These calculated values have been blurred a little, so none is exact.

What does approximate r2SCAN give for the segregation energy (from the interior of Si) of the Ge/Si(110) heterojunction with Cu incorporated interstitially at the interface (impurity sheet density 1.59×10¹⁴ cm⁻²) (remark: another sort of site lies lower)? about 0.06 eV.
Method: approximate r2SCAN; property: segregation energy (from the interior of Si); structure: the Ge/Si(001) heterojunction with F incorporated interstitially at the interface (impurity sheet density 1.69×10¹⁴ cm⁻²); value: -0.13 eV.
For the segregation energy (from the interior of Ge) of Mg incorporated on Ge or Si sites at the boundary between the Ge layer and the underlying Si(001) (impurity sheet density 1.69×10¹⁴ cm⁻²), approximate HSE06 yields about 0.00 eV.
The table lists the approximate HSE06 segregation energy (from the interior of Ge) for the Ge/Si(001) heterojunction with H incorporated interstitially at the interface (impurity sheet density 1.69×10¹⁴ cm⁻²) as about -0.27 eV.
For Bi incorporated on Ge or Si sites at the boundary between the Ge layer and the underlying Si(111) (impurity sheet density 1.95×10¹⁴ cm⁻²), the approximate r2SCAN segregation energy (from the interior of Si) is -0.01 eV.
For Cu_i at the Si₀.₇₅Ge₀.₂₅/Si(001) heterointerface (impurity sheet density 1.69×10¹⁴ cm⁻²) (remark: the alloy is an ordered stand-in), the approximate HSE06 segregation energy (from the interior of Si0.75Ge0.25) is -0.1 eV.
Approximate r2SCAN predicts the segregation energy (from the interior of Ge) for Mg incorporated on Ge or Si sites at the boundary between the Ge layer and the underlying Si(111) (impurity sheet density 1.95×10¹⁴ cm⁻²) to be 0.04 eV.
With exchange and correlation described by approximate r2SCAN, the segregation energy (from the interior of Si0.75Ge0.25) for Te_Ge or Te_Si at the interface between Si and the Si₀.₇₅Ge₀.₂₅(001) substrate (impurity sheet density 1.66×10¹⁴ cm⁻²) (remark: the alloy is an ordered stand-in) is -0.06 eV.
When Be in place of Ga or In at the interface of In0.25Ga0.75As on GaAs(001) (1.56×10¹⁴ per cm²) is treated with approximate r2SCAN, the segregation energy (from the interior of GaAs) is about -0.1 eV.
If you need the segregation energy (from the interior of Ge) for Al incorporated on Ge or Si sites at the boundary between the Ge layer and the underlying Si(110) (impurity sheet density 1.59×10¹⁴ cm⁻²), approximate HSE06 gives about 0.07 eV.
Checked the approximate r2SCAN segregation energy (from the interior of AlN) for Se in place of N at the interface of AlN on GaN(0001) (2.85×10¹⁴ per cm²) and got -0.89 eV.
